Approximate values from a learned model for materials that may not exist.

At the ML-r²SCAN level, the (001) surface of YZr3Ni5Sb5 (P1) shows a surface energy σ of 1.43 J m-2.
According to ML-r²SCAN, a (010) slab of PdGeO4 (No. 65) has a surface energy σ of 1.13 J m-2.
At the ML-r²SCAN+rVV10 level, a (100) slab of LiLa2SbS5 (No. 62) shows a surface energy σ of 0.61 J m-2.
At the ML-r²SCAN level, the (111) surface of Th9Ta7N24 (C2) shows a surface energy σ of 1.54 J m-2.
At the ML-r²SCAN+rVV10 level, the (10-10) surface of Li2IrF (P63/mmc) shows a surface energy σ of 0.88 J m-2.
At the ML-r²SCAN level, a (01-11) slab of tellurium disulfide (No. 154) shows a surface energy σ of 0.13 J m-2.
According to ML-r²SCAN, a (010) slab of Cr5B4 (No. 59) has a surface energy σ of 3.26 J m-2.
At the ML-r²SCAN+rVV10 level, a (111) slab of PNF2 (No. 36) shows a surface energy σ of 0.18 J m-2.
According to ML-r²SCAN, a (10-11) slab of Na2Sr2Mg2Pd3Pt3 (No. 191) has a surface energy σ of 0.95 J m-2.
According to ML-r²SCAN+rVV10, a (100) slab of AgAl5Se8 (No. 216) has a surface energy σ of 0.46 J m-2.
According to ML-r²SCAN, the (10-11) surface of ScAl2Ge2 (P-3m1) has a surface energy σ of 0.72 J m-2.
According to ML-r²SCAN, a (110) slab of LiScCuAl (No. 216) has a surface energy σ of 1.39 J m-2.